{"formula": "NaTaS3", "sg": "P2", "xc": "ML-r²SCAN, quasi-harmonic to first order", "r²SCAN orientation-averaged coefficient of linear thermal expansion at room temperature [10⁻⁶/K]": 22}
{"formula": "monoclinic Ba2Bi2O5", "sg": "P21/c, monoclinic", "case": "F replacing O (FO)", "xc": "ML-hybrid DFT (HSE06)", "remark": "further charges may be stable", "charge-state transition level (1+/0) referenced to the VBM [eV]": 2.7}
{"formula": "orthorhombic Sb2Te2Se", "sg": "Pnma, orthorhombic", "case": "(011) surface plane, from the bulk band edges", "xc": "ML-r²SCAN+rVV10", "IP [eV]": 4.9}
{"formula": "tetragonal La5Ga2Si", "sg": "I4/mcm, tetragonal", "case": "(310) surface plane", "xc": "ML-r²SCAN+rVV10", "electron work function [eV]": 3.0}
{"formula": "C-type praseodymium(III) oxide", "xc": "ML-DFT (r2SCAN)", "remark": "without LO-TO splitting", "highest phonon wavenumber at q = 0 (without LO–TO splitting) [cm⁻¹]": 535}
{"formula": "tetragonal Cu2CdCS4", "sg": "I-4, tetragonal", "xc": "ML-r²SCAN+rVV10", "average lattice thermal conductivity κL at room temperature without isotope scattering (Boltzmann transport equation, r2SCAN) [W m-1 K-1]": 2.2}
{"formula": "Ni2GeO4", "sg": "Fd-3m", "case": "(100) surface", "xc": "ML-DFT (r2SCAN)", "IP [eV]": 6.7}
{"formula": "rhombohedral Hg4InGa7O16", "sg": "R-3m, rhombohedral", "xc": "ML-r²SCAN+rVV10", "predicted bandgap energy [eV]": 1.1}
{"formula": "Pm-3m HoMg(110) on Fm-3m NaF(100), fit 2", "xc": "ML-r²SCAN+rVV10", "remark": "this method failed a lab check", "W_sep [J/m^2]": 0.5}
{"formula": "monoclinic LaCoF5", "sg": "C2/c, monoclinic", "xc": "ML-hybrid DFT (HSE06)", "high-frequency dielectric constant ε∞": 2.2}
{"formula": "orthorhombic Y2ScN3", "sg": "Immm, orthorhombic", "case": "(012) surface plane, from the bulk band edges", "xc": "ML-hybrid DFT (HSE06)", "IP [eV]": 3.6}
{"formula": "Rb3Sc2P4AuS16", "sg": "C2", "case": "temperature: 300", "xc": "ML-DFT (r2SCAN)", "average lattice thermal conductivity κL at room temperature without isotope scattering (Boltzmann transport equation, r2SCAN) [W m-1 K-1]": 0.4}
{"formula": "InAs0.75Sb0.25/In0.4375Al0.1875Ga0.375As on InAs0.6875P0.3125(001)", "xc": "ML-HSE06+SOC", "remark": "this method failed a lab check", "barrier height for electrons going from the first layer to the second layer [eV]": 0.2}
{"formula": "hexagonal Co5Au", "sg": "P-62m, hexagonal", "case": "(0001) surface plane", "xc": "an ML model of the study of adsorption in HSE06+D4 (starting from r²SCAN+rVV10's structures)", "E_ads of CO (HSE06+D4) [eV]": -1.7}
{"formula": "orthorhombic BaYAgSe3", "sg": "Cmcm, orthorhombic", "case": "Br replacing Se (BrSe), in the growth that favours it most", "xc": "ML-r²SCAN+rVV10 with HSE06 band edges", "remark": "further charges may be stable", "E_form (EF at midgap) [eV]": 0.9}
{"formula": "Nb4AlC3(0001)/Sr3GeO5(101) (P4/ncc)", "xc": "ML-r²SCAN+rVV10 with HSE06 band edges", "remark": "this method failed a lab check", "electron injection barrier [eV]": 1.2}